Surrogate-model predictions for possibly hypothetical materials (not first-principles results):

Compound, Symmetry, System, Functional, Remark, Result
(110)-oriented LaSiAsNH surface, #29, -, ML-r2SCAN meta-GGA, -, ionization energy 4.23 eV
Hg2ZnO2, #5, "V_O⁰, O-rich conditions", ML-r2SCAN meta-GGA, -, E_form 1.99 eV
GaTe bilayer, -, -, ML-r2SCAN+rVV10, this method failed a lab check, W_sep 0.232 J/m2
amorphous Ga68Al32 oxide, -, -, ML-r2SCAN+rVV10, a learned potential made the glass, formation energy E_f -2.38 eV per atom
BaCoMoO6, P21/c, -, ML-HSE06 hybrid DFT, -, electronic part of the relative permittivity (ε_el) 4.57
Pt(001) deposited on KBr(110), -, -, ML-r2SCAN+rVV10 with HSE06 band edges, -, n-type Schottky barrier 2.65 eV
BeC4S7, C2, -, ML-r2SCAN meta-GGA, -, high-frequency dielectric constant ε_∞ (r2SCAN) 4.71
SrZn(SeO4)2, #148, "V_Se⁰, Se-rich conditions", ML-r2SCAN meta-GGA, -, E_form 6.20 eV
Ti3InN(100)/Si2CN4(100), -, -, ML-r2SCAN+rVV10 with HSE06 band edges, this method failed a lab check, n-type Schottky barrier 2.91 eV
amorphous Al80Na20 oxynitride with 50% N, -, -, ML-r2SCAN+rVV10, a learned potential made the glass, formation energy E_f -2.10 eV per atom
Zn5In10Se5S9O6, #7, -, ML-HSE06 hybrid DFT, -, electronic part of the relative permittivity (ε_el) 5.29
As2O5, Pnma, -, ML-r2SCAN meta-GGA, -, average linear thermal expansion coefficient at 300 K 7.0 10⁻⁶/K
CsZnMnF6, #74, -, ML-r2SCAN+U, -, predicted E_gap 1.63 eV
La2Ge3, #71, -, ML-r2SCAN meta-GGA, -, intrinsic resistivity at 300 K 70 uOhm cm
Zr3Pt2Zn3, #189, -, ML-r2SCAN meta-GGA, -, plasma frequency ω_p 3.73 eV
InAs3P4, #215, -, ML-DD-RSH-CAM with spin-orbit coupling, -, predicted E_gap 0.96 eV
interface between RhO2 and GaP(001), -, -, ML-r2SCAN with HSE06 band edges, this method failed a lab check, n-type Schottky barrier 1.46 eV
La3Zr35Pd2, #87, -, ML-r2SCAN meta-GGA, -, predicted E_gap 0.00 eV
Sr6GeO8, F-43m, -, ML-r2SCAN+rVV10, -, bulk modulus 82 GPa
V2Fe2O5F3, #7, -, ML-r2SCAN+U+rVV10, -, CBM effective mass 8.1 m0
NaTlPb2S2I2, #160, -, ML-r2SCAN+rVV10, -, "lattice contribution to the thermal conductivity at 300 K (directional average, single isotope per element, r2SCAN + BTE) 0.63 W/mK"
melt-quenched amorphous As0.51Te0.49, -, -, ML-r2SCAN+D3, a learned potential made the glass, predicted bandgap energy with band tails omitted 1.03 eV
amorphous Sb44Ag26S30, -, -, ML-r2SCAN with HSE06's shift, a learned potential made the glass; this method failed a lab check, predicted E_g (Tauc) 0.47 eV
KH2PO3S, #147, K_S, ML-HSE06 hybrid DFT, further charges may be stable, (+1/0) charge transition level above the VBM 3.29 eV